Machine-learning estimates, not calculations

1. HfO2 (space group Pca21), Lu on Hf's site next to interstitial Be: ML-hybrid DFT (HSE06) binding energy E_b (neutral pair from neutral constituents, positive if bound) 3.47 eV
2. sapphire (alumina), defect pair of an In substitutional on Al and an interstitial vanadium atom: estimated hybrid DFT (HSE06) (remark: shallow levels aren't counted) (+2/+1) thermodynamic transition level below the conduction band edge 4.05 eV
3. α-quartz silica, defect pair of a F substitutional on O and a Sr substitutional on Si (FO–SrSi): ML-hybrid DFT (HSE06) binding energy E_b (F_O• + Sr_Si′′ → (F_O-Sr_Si)′, positive if bound) 4.32 eV
4. diamond cubic Si (space group Fd-3m), C on Si's site next to interstitial Mn: ML-hybrid DFT (HSE06) binding energy E_b (neutral pair from neutral constituents, positive if bound) 0.19 eV
5. 4H-silicon carbide, defect pair of a vacant C site and an interstitial K atom (Va_C–Kᵢ): ML-estimated hybrid DFT (HSE06) (remark: shallow levels aren't counted) (+3/+2) thermodynamic transition level above the valence band edge 0.84 eV
6. diamond (carbon), defect pair of a substitutional Fe impurity and a substitutional Mg impurity (FeC–MgC): ML-hybrid DFT (HSE06) (remark: shallow levels aren't counted) (0/-1) thermodynamic transition level above the valence band edge 3.56 eV
7. wurtzite gallium nitride (space group #186), defect pair of a P substitutional on Ga and a Sn substitutional on Ga (PGa–SnGa): ML-hybrid DFT (HSE06) binding energy E_b (neutral pair from neutral constituents, positive if bound) 0.45 eV
8. rock-salt magnesium oxide, Mn–vacancy pair moving on the Mg sublattice, q = -1: ML-predicted DFT (r2SCAN) migration barrier 2.34 eV
9. beta-gallium oxide, defect pair of a Sn substitutional on Ga and interstitial Ga (Sn_Ga–Gaᵢ): ML-estimated hybrid DFT (HSE06) (remark: shallow levels aren't counted) (+4/+2) thermodynamic transition level above the valence band edge 3.1 eV
10. monoclinic ZrO2 (space group P21/c), Ti on Zr's site next to interstitial vanadium (V, which isn't a vacancy): ML-estimated hybrid DFT (HSE06) binding energy E_b (Ti_Zr′ + vanadiumᵢ× → (Ti_Zr-vanadiumᵢ)′, positive if bound) 0.59 eV
11. β-Si3N4 (space group P63/m), As on N's site next to Sn on Si's site: surrogate hybrid DFT (HSE06) binding energy E_b (As_N× + Sn_Si′′ → (As_N-Sn_Si)′′, positive if bound) 0.68 eV
12. bixbyite indium oxide (space group #206), defect pair of a F substitutional on O and interstitial O (F_O–Oᵢ): ML-hybrid DFT (HSE06) binding energy E_b (F_O• + Oᵢ× → (F_O-Oᵢ)•, positive if bound) 0.21 eV